Neither calculated nor measured, every value below is a machine-learned model's estimate of what the named method would find. Some random noise has been added.

The pairing energy (isolated neutral defects minus neutral pair, positive if bound) obtained with estimated HSE06 for SiGe, ordered as zinc blende (the real alloy is random) containing Co occupying one Ge site and interstitial Ta as nearest neighbours is 2.6 eV.
For the pair stabilization energy (energy saved by combining two neutral defects into a neutral complex) of Pt substituting for Si next to the W interstitial in SiGe, estimated HSE06 yields 1.9 eV.
Within the estimated HSE06 approximation, the defect-pair binding energy for a single Ba atom replacing Ge and one Ta atom in an interstitial position on neighbouring sites in germanium (remark: all defects neutral) takes the value 2.32 eV.
Estimated HSE06 puts the binding energy (energy released when two neutral defects form a neutral pair) for the nearest-neighbour configuration of Zn at a site normally held by Ge and a single Te atom replacing Ge in germanium at 1.9 eV.
Within the estimated HSE06 approximation, the cluster binding energy (isolated neutral vacancy and dopants minus the neutral cluster) for a single BAl2V defect in Ge (Fd-3m) takes the value about 1.2 eV.
The binding energy (cost of moving the two defects far apart, all species neutral) obtained with estimated HSE06 for one Mn atom in place of a host Si atom and a single vanadium atom replacing Si on neighbouring sites in SiGe is 1.3 eV.
We consider Ge (Fd-3m) with the Na_i defect sitting right next to Pd at a site normally held by Ge, for which the estimated HSE06 neutral-state binding energy is 1.27 eV.
The table lists the estimated HSE06 binding energy (neutral pair relative to its separate neutral parts, positive if bound) for Be at a site normally held by Ge immediately neighbouring one W atom in place of a host Ge atom in SiGe, ordered as zinc blende (the real alloy is random) as 0.0 eV.
In estimated HSE06, the pairwise binding energy associated with the nearest-neighbour pair of the Be_Ge substitutional defect and an extra Ru atom between lattice sites in SiGe, ordered as zinc blende (the real alloy is random) (remark: all defects neutral) is 2.0 eV.
Method: estimated HSE06; property: pair stabilization energy (energy saved by combining two neutral defects into a neutral complex); structure: the 1NN complex of substitutional Li on the Si site with substitutional Be on the Si site in SiGe (F-43m); value: 0.8 eV.
Q: What is the estimated HSE06 attachment energy (one extra neutral interstitial joining a neutral cluster, positive if bound) for the dopant-decorated vacancy N2V in Si with the Ag interstitial attached? A: 3.7 eV.
Result for the complex formed when F at an interstitial site joins a vacant site bordered by one In in substitutional positions in Si, estimated HSE06 level, trap binding energy (last interstitial only, all species neutral, positive if trapped): about 2.2 eV.
